# ML estimates for materials that may not exist

| formula | symmetry | system | method | result |
|---|---|---|---|---|
| Zr2Au4In3 | P-3m1 | - | ML-DFT-r2SCAN | luminous transmittance T_lum for a 10 nm thin film 21.2 % |
| La2MgZr | P4/mmm | neutral vacancy on the zirconium sublattice (VZr) | ML-DFT-r2SCAN | M_tot(with vacancy) − M_tot(pristine) 0.008 μB |